Provenance: each value below was estimated by a machine-learned model emulating the named method, and none was calculated or measured. Some random noise has been added.

The relaxed adhesion energy (work per area to split the interface, minimized over which surface keeps the impurity) that surrogate r2SCAN assigns to TiSi(001) (FeB structure) coated with In(101), with Cl at an areal density of 5.9 nm^-2 at the boundary (remark: not checked against measurements) is about 0.35 J/m2.
The surrogate HSE06 functional places the binding energy (energy released when two neutral defects form a neutral pair) for W at a site normally held by Ge next to a single Te atom replacing Ge in Ge at 1.5 eV.
At the surrogate r2SCAN+rVV10 level, the relaxed separation work for an overlayer of Mo(110) on Mo2C(101) (ζ-Fe2N structure) with 1.3e15 atoms/cm² of Cl at the buried interface (remark: this method has passed no lab check, and failed one on pairs that react) is 2.4 J/m2.
We report the surrogate HSE06 interstitial trapping energy (energy before capture minus energy after, neutral charge states throughout) for a single W interstitial added to the vacancy-dopant cluster S3V in silicon as 1.17 eV.
The value we adopt for the surrogate r2SCAN interfacial segregation energy of P at a site normally held by Si where TaSn2 meets Si(001) (remark: an idealized interface) is -1.1 eV.
Estimated separation energy per unit area (after relaxation, impurity kept on the side that minimizes the energy) for the Ag(001)/HfO2(210) (polar orthorhombic hafnia structure) interface with 1/4 ML of H (remark: not checked against measurements) (surrogate r2SCAN): about 0.7 J/m2.
System: PtCoO2(01-12) (delafossite structure) coated with Ni(111), with S at a coverage of 1/4 ML at the boundary (remark: not checked against measurements); functional: surrogate r2SCAN; relaxed interfacial work of separation: 0.70 J/m².
When one F atom in place of a host C atom with Bi substituting for C as its nearest neighbour in 4H-SiC is treated with surrogate HSE06, the association energy (energy released on pairing, with all species neutral) is about 1.40 eV.
Going by surrogate r2SCAN, the solute segregation energy (energy with the dopant at its preferred interface site less that with it in the semiconductor) for a substitutional As atom in the interfacial region of amorphous Sc2O3/Si3Ge(001) (remark: an idealized interface; a learned potential made the glass) should be about -0.4 eV.
The table lists the surrogate r2SCAN bulk-to-interface transfer energy (dopant energy at the best interface site minus that in the semiconductor) for O at an interstitial site located at the Si(110)/BaGe6 boundary (remark: an idealized interface) as -0.7 eV.
If surrogate r2SCAN is used for substitutional N at an interface site in the Au5Sn (relaxed from COD 1510571)/SiGe(110) stack (remark: an idealized interface), the resulting interfacial segregation energy (energy at the preferred interface site, taking the semiconductor interior as zero) is about -1.8 eV.
If surrogate HSE06 is used for 4H-SiC containing a single Au interstitial and a single Zn interstitial as nearest neighbours, the resulting neutral complex binding energy is about 2.2 eV.
Applied to substitutional Al placed at the La5Si3 (relaxed from COD 1531377)-on-Ge(001) interface (remark: an idealized interface), surrogate r2SCAN gives the best-site segregation energy as about -0.63 eV.
In surrogate HSE06, the capture energy (drop in energy on adding one neutral interstitial to the neutral cluster) associated with the defect in Si made by adding one Pt atom in an interstitial position to a monovacancy with two As substituted in its first shell is 3.7 eV.
The surrogate HSE06 data give the pairing energy (isolated neutral defects minus neutral pair, positive if bound) for a complex of W at an interstitial site and one N atom in place of a host As atom at nearest-neighbour separation in AlAs (F-43m) as 0.2 eV.
Going by surrogate r2SCAN+rVV10, the film-substrate work of separation (including relaxation, with the impurity remaining on the surface where it is more stable) for an overlayer of Sn(100) on Ti-ended 211 MAX-type Ti2GaC(0001) with an amount of Cl equivalent to 0.70 ML at the buried interface (remark: this method has passed no lab check, and failed one on pairs that react) should be 0.6 J/m2.
Result for the first-neighbour pair formed by one As atom in place of a host Se atom and In substituting for W in bulk 2H-WSe2, surrogate HSE06 level, binding energy (neutral pair relative to its separate neutral parts, positive if bound): 0.4 eV.
